Values estimated by a neural network (not calculations).

| formula | space group | functional | electron effective mass [m0] |
|---|---|---|---|
| Pt2(AsN4)3 | P-1 | ML-r2SCAN+U | 2.4 |